Surrogate-model predictions

Task: estimate the ML-r2SCAN+rVV10 result for Pnma Ir$_{2}$Si(001) grown on I4$_{1}$/amd ZrSiO$_{4}$(110) (remark: this method failed a lab check: work of separation).
Answer: interfacial work of separation 0.9 J/m²

Task: estimate the ML-r2SCAN+rVV10 result for the TiN(001)–Co2Si-type Ni$_{2}$Si(100) interface (remark: this method has passed no lab check, and failed one on pairs that react).
Answer: interfacial work of separation 2.08 J/m²

Task: estimate the ML-r2SCAN+rVV10 result for Cmcm YSi(010) grown on P6$_{3}$/m AcCl$_{3}$(10$\bar{1}$0) (remark: this method failed a lab check: work of separation).
Answer: interfacial work of separation 0.46 J/m²

Q: What does ML-r2SCAN+rVV10 give for P6$_{3}$/mmc Cr$_{2}$AlC(0001) grown on I4$_{1}$/a CaZnF$_{4}$(112) (remark: this method failed a lab check: work of separation)?
A: The interfacial work of separation is 1.59 J/m².

Q: What does ML-r2SCAN+rVV10 give for P21/c MoO2(010) on Fm-3m Ni(111)?
A: The interfacial work of separation is 1.81 J/m².

Task: estimate the ML-r2SCAN+rVV10 result for Fm$\bar{3}$m PaAs(100) grown on I$\bar{4}$2m Cu$_{2}$HgSiTe$_{4}$(001) (remark: this method failed a lab check: work of separation).
Answer: interfacial work of separation 0.94 J/m²

Task: estimate the ML-r2SCAN+rVV10 result for Fm$\bar{3}$m Cu(100) grown on Cmc2$_{1}$ K$_{2}$Se$_{3}$(110) (remark: this method failed a lab check: work of separation).
Answer: interfacial work of separation 1.53 J/m²

Q: What does ML-r2SCAN+rVV10 give for I41/amd Sn(110) on F-43m TmNiSb(110) (remark: this method failed a lab check: work of separation)?
A: The interfacial work of separation is 1.8 J/m².

Q: What does ML-r2SCAN+rVV10 give for Cmcm NiB(111) grown on Pnna BiNbO$_{4}$(110) (remark: this method failed a lab check: work of separation)?
A: The interfacial work of separation is 1.25 J/m².

Q: What does ML-r2SCAN+rVV10 give for P2$_{1}$/c Pd$_{7}$Se$_{2}$(001) grown on P6$_{3}$/mmc Zr(0001)?
A: The interfacial work of separation is 4.16 J/m².

Task: estimate the ML-r2SCAN+rVV10 result for Fd$\bar{3}$m C(111) grown on F$\bar{4}$3m GaSb(110).
Answer: interfacial work of separation 2.61 J/m²

Task: estimate the ML-r2SCAN+rVV10 result for Pnma GdScO3(110) on F-43m AlAs(110).
Answer: interfacial work of separation 1 J/m²

Task: estimate the ML-r2SCAN+rVV10 result for Im$\bar{3}$m W(110) grown on P$\bar{4}$3m Cu$_{3}$NbS$_{4}$(110) (remark: this method failed a lab check: work of separation).
Answer: interfacial work of separation 1.96 J/m²

Task: estimate the ML-r2SCAN+rVV10 result for Fm$\bar{3}$m ThP(100) grown on I4$_{1}$/amd WB(001).
Answer: interfacial work of separation 2.3 J/m²

Q: What does ML-r2SCAN+rVV10 give for Fm$\bar{3}$m PaAs(100) grown on P2$_{1}$/m HfTe$_{3}$(001)?
A: The interfacial work of separation is 1.1 J/m².

Q: What does ML-r2SCAN+rVV10 give for I4$_{1}$/a BaAu$_{2}$O$_{4}$(112) grown on Fd$\bar{3}$m Ag$_{2}$MoO$_{4}$(110)?
A: The interfacial work of separation is 1.8 J/m².

Q: What does ML-r2SCAN+rVV10 give for I4/mcm Hf$_{2}$Si(101) grown on Fm$\bar{3}$m Ni(100)?
A: The interfacial work of separation is 4.28 J/m².

Q: What does ML-r2SCAN+rVV10 give for P6/mmm LaGa$_{2}$(10$\bar{1}$1) grown on P6$_{3}$/mmc Ti$_{2}$AlC(0001)?
A: The interfacial work of separation is 2.96 J/m².

Q: What does ML-r2SCAN+rVV10 give for Pm-3m LaZn(100) on Fm-3m Cs2PtCl6(100) (remark: this method failed a lab check: work of separation)?
A: The interfacial work of separation is 1.62 J/m².

Task: estimate the ML-r2SCAN+rVV10 result for I4/mcm Ta$_{5}$Si$_{3}$(211) grown on P6$_{3}$/mmc Ti(10$\bar{1}$0).
Answer: interfacial work of separation 4.54 J/m²

Q: What does ML-r2SCAN+rVV10 give for the Os(0001)–X2 oxyorthosilicate-type Y$_{2}$SiO$_{5}$(001) interface (remark: this method failed a lab check: a work of adhesion's change between two substrates)?
A: The interfacial work of separation is 1.13 J/m².

Task: estimate the ML-r2SCAN+rVV10 result for P63/mmc Be(0001) on F-43m SiGe(110) (remark: this method failed a lab check: work of separation).
Answer: interfacial work of separation 2.09 J/m²

Task: estimate the ML-r2SCAN+rVV10 result for P4/nmm HfSiS(001) on P4/mmm TiAl(110).
Answer: interfacial work of separation 1.5 J/m²

Q: What does ML-r2SCAN+rVV10 give for Pm$\bar{3}$m TmTl(110) grown on R$\bar{3}$m Sb(0001)?
A: The interfacial work of separation is 1.2 J/m².